Output of a DFT surrogate for materials that may not exist

ML-r2SCAN+rVV10 run on Ta2O2(Se2O5)(SeO3)2 (space group Pc) finished: average electron effective mass = 2.3 m_e
ML-r2SCAN+rVV10 run on Rb3Bi2NpS6 (space group C2/m) finished: average electron effective mass = 0.7 m_e
ML-r²SCAN run on La(BrO3)3 (space group P6_3) finished: average electron effective mass = 5 m_e
ML-r2SCAN+rVV10 run on YMg3AsP2 (space group Pnma) finished: average electron effective mass = 0.4 m_e
ML-r²SCAN run on Lu2AgO3(OH) (space group P2_1/m) finished: average electron effective mass = 0.7 m_e
ML-r²SCAN run on LiBaAlS3 (space group P21/c) finished: average electron effective mass = 0.6 m_e
ML-r²SCAN run on Ca3MoN4 (space group Pnma) finished: average electron effective mass = 1.5 m_e
ML-r2SCAN+rVV10 run on RaZn3Se4 (space group P3_121) finished: average electron effective mass = 0.18 m_e
ML-r²SCAN run on Ag2AsNbO6 (space group P21212) finished: average electron effective mass = 0.6 m_e
ML-r²SCAN run on SrZnF4 (space group I4/mcm) finished: average electron effective mass = 0.6 m_e
ML-r²SCAN run on Fr2RbAsF6 (space group P1) finished: average electron effective mass = 2.0 m_e
ML-r²SCAN run on KNaLiP7 (space group Pbca) finished: average electron effective mass = 1.9 m_e
ML-r²SCAN run on PtTi9O20 (space group P2_12_12) finished: average electron effective mass = 3 m_e
ML-r2SCAN+rVV10 run on LaSeH (space group P6_3/mmc) finished: average electron effective mass = 0.4 m_e
ML-r2SCAN+rVV10 run on YAgZnTe3 (space group R3m) finished: average electron effective mass = 0.6 m_e
ML-r2SCAN+rVV10 run on Na3AgPdPtSe4 (space group Pmn2_1) finished: average electron effective mass = 0.7 m_e